# Machine-learning estimates for real and hypothetical materials

Ag1 Au1 S1 [Cmme, #67] by ML-hybrid DFT (HSE06) => estimated band gap 1.58 eV
Bi3O [P-4m2] by ML-DFT (r2SCAN) => plasma frequency 3.58 eV
Sr2Hf7O16 [R-3], (0001) surface, from the bulk band edges by ML-DFT (r2SCAN) => ionization potential 6.56 eV
Ge1 Mg4 N4 [P2_1/c, #14], (10-1) face, from the bulk band edges by ML-hybrid DFT (HSE06) => ionization potential 5.14 eV
strontium monotelluride [Fm-3m, #225], calcium atom occupying a strontium lattice site by ML-r2SCAN+rVV10 with HSE06 band edges (remark: further charges may be stable) => transition level above valence band (0/-1) 2.84 eV
Ge3 K2 Na14 O14 [Immm, #71] by ML-DFT (r2SCAN) => hole mass 13.1 m_e
NiAl (110) on top of Hf-terminated SrHfO3 (010) by ML-r2SCAN+rVV10 with HSE06 band edges => electron barrier 2.41 eV
ZrOS [P213], P on S's site by ML-hybrid DFT (HSE06) (remark: further charges may be stable) => transition level above valence band (+1/0) 1.27 eV
Au7 Ir3 Zr5 [Cmcm, #63] by ML-DFT (r2SCAN) => bulk modulus 173 GPa
Au4 Sc1 V1 [P4/mmm, #123] by ML-DFT (r2SCAN) => shear modulus 45.8 GPa
elemental tin [R-3m, #166], dilute Pd impurity by ML-r2SCAN+rVV10 => heat of solution from its element -0.01 eV
Fe1 Ga2 La1 O6 [C2/c, #15] by ML-DFT (r2SCAN) => mean electron mass 27.5 electron masses